{"formula": "triclinic Lu2(B2O4)3·6H2O", "sg": "P-1", "xc": "ML-r2SCAN+rVV10", "valence-band hole effective mass [mₑ]": 10.1}
{"formula": "orthorhombic Au6Sn3Sc2Cs6S15", "sg": "Ibam", "xc": "ML-r2SCAN+rVV10", "valence-band hole effective mass [mₑ]": 2.06}
{"formula": "monoclinic Al12O17 (aluminum oxide)", "sg": "Cm", "xc": "ML-r2SCAN meta-GGA", "valence-band hole effective mass [mₑ]": 3.6}
{"formula": "monoclinic C19H17N", "sg": "P21", "xc": "ML-r2SCAN+rVV10", "valence-band hole effective mass [mₑ]": 7.9}